ML-r2SCAN meta-GGA gives the magnesium scandium nitride Mg3ScN3 (space group P21) (at 300 K) a frequency below which phonons contribute 50% of κ_L of 81.8 cm-1.
ML-r2SCAN+rVV10, against HSE06's band edges predicts that the point defect Pt_Te in Mg4Te2SeS (space group I-42m) has a deepest defect level measured from the nearest band edge of 1.01 eV.
ML-r2SCAN meta-GGA gives Ti4CrCo3 (space group P4/mmm) an average sound velocity of 3.92 km/s.
ML-r2SCAN+rVV10 predicts that Li2InTe2 (space group C2/c) has a spin-orbit-corrected cohesive energy E_coh of 2.78 eV per atom.